| compound | symmetry | theory | result |
|---|---|---|---|
| triclinic ZnIn<sub>2</sub>TeSe<sub>3</sub> | P1, no. 1 | ML-r2SCAN+rVV10 and r2SCAN | largest longitudinal d 5.0 pC/N |
| tetragonal Y<sub>2</sub>BeNiAg<sub>4</sub>Au<sub>8</sub> | P4/mmm, no. 123 | ML-r2SCAN | mean sound speed 1.66 km/s |
| AgAsS2 | R-3 | ML-r2SCAN+rVV10 | widest phonon gap 50 cm-1 |
| Mg2TeSe3 | P2 | ML-HSE06 | predicted band gap with spin-orbit coupling 1.39 eV |